Output of a DFT surrogate for real and hypothetical materials (not calculations).

ML-r2SCAN+rVV10 run on stack of two CrOCl monolayers (remark: this method failed a lab check) finished: ideal work of separation = 0.24 J m⁻²
ML-r2SCAN+rVV10 run on bilayer LuOI (remark: this method failed a lab check) finished: ideal work of separation = 0.26 J m⁻²
ML-r2SCAN+rVV10 run on stack of two TaMnTe3 monolayers (remark: this method failed a lab check) finished: ideal work of separation = 0.33 J m⁻²
ML-r2SCAN+rVV10 run on stack of two Pd2TlSe3 monolayers (remark: this method failed a lab check) finished: ideal work of separation = 0.53 J m⁻²
ML-r2SCAN+rVV10 run on bilayer Mg2Ga2Se5 (remark: this method failed a lab check) finished: ideal work of separation = 0.25 J m⁻²
ML-r2SCAN+rVV10 run on stack of two AlSiSe3 monolayers (remark: this method failed a lab check) finished: ideal work of separation = 0.25 J m⁻²
ML-r2SCAN+rVV10 run on stack of two SbOBr monolayers (remark: this method failed a lab check) finished: ideal work of separation = 0.28 J m⁻²
ML-r2SCAN+rVV10 run on bilayer In2Te5 (space group 15) (remark: this method failed a lab check) finished: ideal work of separation = 0.28 J m⁻²
ML-r2SCAN+rVV10 run on stack of two Ta2PdTe6 monolayers (remark: this method failed a lab check) finished: ideal work of separation = 0.35 J m⁻²
ML-r2SCAN+rVV10 run on stack of two RhSiS3 monolayers (remark: this method failed a lab check) finished: ideal work of separation = 0.30 J m⁻²
ML-r2SCAN+rVV10 run on bilayer Pb5S2I6 (remark: this method failed a lab check) finished: ideal work of separation = 0.22 J m⁻²
ML-r2SCAN+rVV10 run on stack of two AlSI monolayers (remark: this method failed a lab check) finished: ideal work of separation = 0.19 J m⁻²
ML-r2SCAN+rVV10 run on stack of two TaReTe4 monolayers (remark: this method failed a lab check) finished: ideal work of separation = 0.35 J m⁻²
ML-r2SCAN+rVV10 run on bilayer TaNiTe2 (remark: this method failed a lab check) finished: ideal work of separation = 0.37 J m⁻²
ML-r2SCAN+rVV10 run on bilayer AlO(OH) (remark: this method failed a lab check) finished: ideal work of separation = 0.93 J m⁻²
ML-r2SCAN+rVV10 run on bilayer TaRuTe4 (remark: this method failed a lab check) finished: ideal work of separation = 0.36 J m⁻²
ML-r2SCAN+rVV10 run on stack of two SrI2O4 monolayers (remark: this method failed a lab check) finished: ideal work of separation = 0.46 J m⁻²
ML-r2SCAN+rVV10 run on stack of two AgBiP2Se6 monolayers (remark: this method failed a lab check) finished: ideal work of separation = 0.26 J m⁻²
ML-r2SCAN+rVV10 run on stack of two Ta2PtSe6 monolayers (remark: this method failed a lab check) finished: ideal work of separation = 0.34 J m⁻²
ML-r2SCAN+rVV10 run on stack of two ZrTe monolayers (remark: this method failed a lab check) finished: ideal work of separation = 0.49 J m⁻²
ML-r2SCAN+rVV10 run on stack of two HgSb2Te4 monolayers (remark: this method failed a lab check) finished: ideal work of separation = 0.34 J m⁻²
ML-r2SCAN+rVV10 run on bilayer NbTe2 (remark: this method failed a lab check) finished: ideal work of separation = 0.45 J m⁻²
ML-r2SCAN+rVV10 run on stack of two TaTe4Cl monolayers (remark: this method failed a lab check) finished: ideal work of separation = 0.31 J m⁻²
ML-r2SCAN+rVV10 run on stack of two ZrTeSe3 monolayers (remark: this method failed a lab check) finished: ideal work of separation = 0.29 J m⁻²
ML-r2SCAN+rVV10 run on stack of two FeOCl monolayers (remark: this method failed a lab check) finished: ideal work of separation = 0.22 J m⁻²
ML-r2SCAN+rVV10 run on stack of two As2S2Se monolayers (remark: this method failed a lab check) finished: ideal work of separation = 0.30 J m⁻²
ML-r2SCAN+rVV10 run on stack of two CrSe2 monolayers (remark: this method failed a lab check) finished: ideal work of separation = 0.44 J m⁻²
ML-r2SCAN+rVV10 run on stack of two Pb3P2Te6 monolayers (remark: this method failed a lab check) finished: ideal work of separation = 0.32 J m⁻²
ML-r2SCAN+rVV10 run on stack of two HfZrS4 monolayers (remark: this method failed a lab check) finished: ideal work of separation = 0.27 J m⁻²
ML-r2SCAN+rVV10 run on stack of two SrGeSe3 monolayers (remark: this method failed a lab check) finished: ideal work of separation = 0.28 J m⁻²
ML-r2SCAN+rVV10 run on stack of two TaO(OH) monolayers (remark: this method failed a lab check) finished: ideal work of separation = 0.69 J m⁻²